Neither calculated nor measured, every value below is a machine-learned model's estimate of what the named method would find. Some random noise has been added.

We consider one Br atom in place of a host N atom and Sb substituting for B in adjacent positions in the bulk hexagonal BN lattice, for which the estimated HSE06 binding energy (cost of moving the two defects far apart, all species neutral) is about 4.0 eV.
This section concerns an extra Li atom between lattice sites directly beside H at an interstitial site in Y2O3 (Ia-3), whose defect-pair binding energy (all species neutral, positive for attraction) in estimated HSE06 is 1.2 eV.
According to estimated HSE06, the association energy (energy released on pairing, with all species neutral) for the 1NN complex of the Ni_i defect with Ni at an interstitial site in InP (F-43m) equals 1.2 eV.
Modelling a single Li interstitial next to Re substituting for Ca in CaF2 with estimated HSE06, one finds that the binding energy (energy released when two neutral defects form a neutral pair) is 0.8 eV.
For reference, the estimated HSE06 neutral-pair binding energy (positive when the pair is more stable than its separate neutral parts) for monoclinic HfO2 with an empty O lattice site sitting right next to Br occupying one O site is 0.62 eV.
Within the estimated HSE06 approximation, the pair dissociation energy (energy needed to split the neutral pair into isolated neutral defects) for a single S atom replacing Te next to Pd on the Zn sublattice in zinc-blende ZnTe takes the value 0.3 eV.
The entry for the nearest-neighbour configuration of In occupying one Ga site and one Cl atom in an interstitial position in zinc-blende GaAs records the estimated HSE06 pair dissociation energy (energy needed to split the neutral pair into isolated neutral defects) as about 0.4 eV.
